Estimates, from a fitted model

Columns: ML-estimated bandgap [eV]; ML-estimated thermal conductivity [W/mK]
AlZnSbS = 1.5, 5.3
Gd4Ga0.97Al0.03SbS9 = 2.3, 0.81
Ga0.71In0.29As0.83Sb0.17 = 0.77, 5.4
hafnium vanadium nitride (HfVN3) = 1.4, 7.1
erbium ruthenium selenide (Er2Ru2Se7) = 0.60, 1.56
tin zirconium bromide (Sn0.9Zr0.1Br2) = 2.9, 0.52
LiS = 2.2, 2.45
Cd2Sn2As0.92N0.08P3 = 0.9, 3.42
Zn0.01Ga0.99P0.93S0.07 = 2.2, 20.9
cesium rhenium sulfide (Cs2Re3S6) = 0.77, 1.66
V0.1As1.9O5 = 3.5, 6.5
ScInO5Mo (P21/c) = 1.5, 5.1
Sb0.6Cr0.4O3 (P4/nmm) = 2.1, 6.0
Hf0.01Ti0.99Se2 = 0.06, 3.90
Hg1.2Sn1.8Bi2S2Cl8 = 2.5, 0.488
KFe0.01Eu0.99PSe4 = 1.9, 0.97